ML-r²SCAN+rVV10 predicts that the (001) surface plane of Al2Ba3O6 (I4/mmm, No. 139) has an ionization energy of 3.12 eV.
ML-DFT (r2SCAN) gives Cu8HfZn3 (P3m1, No. 156) an estimated band gap of 0.00 eV.
ML-DFT (r2SCAN) predicts that Mo3V5Zr4 (P-6m2, No. 187) has a plasma frequency of 2.61 eV.
ML-DFT (r2SCAN) gives the a-ZrO2/crystalline Cd interface, with 7 O/nm² at the interface (remark: a learned potential made the glass; this method failed a lab check) an effective work function of 4.99 eV.
ML-r²SCAN+rVV10 predicts that LuSbI6 (Amm2, No. 38) has a mean electron effective mass of 0.69 m_e.
ML-r²SCAN+rVV10 predicts that V5Sc3La3GeN6 (Cm, No. 8) has a formation energy of -1.31 eV/atom.
an ML model of a dielectric-dependent hybrid + SOC gives a β-(Al0.375Ga0.625)2O3/β-(Al0.75In0.25)2O3 heterostructure, (010) orientation, at the in-plane lattice constant of β-Al1.5In0.5O3 (remark: this method failed a lab check) an electron barrier from the first layer into the second of 0.02 eV.
ML-hybrid DFT (HSE06) predicts that Pb2C2O4F2 (C2/m, No. 12) has an estimated band gap of 4.83 eV.
ML-DFT (r2SCAN) predicts that GaSc4S3 (P4122, No. 91) has a formation energy of -1.74 eV/atom.
ML-DFT (r2SCAN) predicts that Cu2Sb/CdZnTe2(001) has an interface energy of 0.54 J/m².
ML-DFT (r2SCAN) gives La2Ba3Sb4 (C2221, No. 20) an electronic permittivity of 11.8.
ML-DFT (r2SCAN) gives the (100) surface plane of Cu2Ca5Y3 (P4/mbm, No. 127) a work function of 2.82 eV.
ML-r²SCAN with HSE06 band edges predicts that O substituting for P (O_P) in BeSiAgAsP16 (P21/c, No. 14) (remark: further charges may be stable) has a transition level above valence band (0/-1) of 0.98 eV.
ML-r²SCAN+D4 predicts that Bi3Se4 (C2/m, No. 12) has a formation energy of -0.31 eV/atom.
ML-r²SCAN+rVV10 with HSE06 band edges gives an antiperovskite Na3OCl(100)/cubic Ge(110) junction a valence offset (film less substrate) of -2.91 eV.
ML-r²SCAN+rVV10 with HSE06 band edges predicts that P4/mmm TiAlN2(001) [rock salt (100)] on P63/mmc BaNiO3(11-20) (remark: this method failed a lab check) has an electron barrier of 0.60 eV.
ML-DD-RSH-CAM gives Li substituting for Mg (Li_Mg) in Mg2SiO4 (magnesium orthosilicate) (Cmc21, No. 36) (remark: further charges may be stable) a transition level above valence band (+1/0) of 1.29 eV.
ML-r²SCAN+rVV10 with HSE06 band edges gives a cubic Ir(111)/cubic Rb2O(111) stack (remark: this method failed a lab check) an electron barrier of 2.06 eV.
ML-DFT (r2SCAN) predicts that a neutral Zn vacancy defect (Vac_Zn) in Be2ZnSrF8 (C2/m, No. 12) (Zn-rich) has a formation energy of 9.91 eV.
ML-r²SCAN+rVV10 predicts that amorphous C-H-B-N (26 at.% H, 26 at.% B and 10 at.% N, balance C, density 2.307 g/cm³) (remark: a learned potential made the glass) has a Young's modulus of 262 GPa.
ML-r²SCAN+rVV10 predicts that SrTlSCl (R3m, No. 160) has a hole mass of 0.93 m_e.
ML-DFT (r2SCAN) gives the (10-14) surface of Zr9Sc6Ta3Mo2N20 (R-3m) a work function of 2.85 eV.
ML-DFT (r2SCAN) predicts that the (110) surface plane of NiSiTe (Pca21, No. 29) has a surface energy of 0.59 J/m2.
ML-DFT (r2SCAN) gives a neutral C vacancy in Sc4Sn2C (I4/mmm) (C-rich) a formation energy of 1.81 eV.
ML-r²SCAN+U predicts that CdFeGe2O6 (P21/c) has a mean electron effective mass of 0.33 m_e.
ML-DD-RSH-CAM gives Nb substituting for Ti (Nb_Ti) in Sn3TiO8 (Immm, No. 71) (remark: further charges may be stable) a transition level above valence band (0/-1) of 4.75 eV.
ML-r²SCAN+rVV10 predicts that Fe4InRb2Te6S (C2, No. 5) has a shear modulus of 10.0 GPa.
ML-r²SCAN+rVV10 gives RuAl(110) on Sr-terminated SrZrO3(010) (remark: this method failed a lab check) a work of separation of 1.04 J/m².
ML-r²SCAN+rVV10 predicts that Pd2CSi3 (P4332) has an estimated band gap of 0.00 eV.
ML-r²SCAN with HSE06's shift gives amorphous W0.34As0.12P0.04S0.5 (remark: a learned potential made the glass; this method failed a lab check) an estimated Tauc gap of 2.08 eV.
ML-r²SCAN with HSE06 band edges gives YAg/AlN(10-10) (remark: this method failed a lab check) an electron barrier of 2.53 eV.
ML-r²SCAN+rVV10, from the Fermi surface predicts that IrO3F (P-1, No. 2) has a mean plasma frequency of 1.42 eV.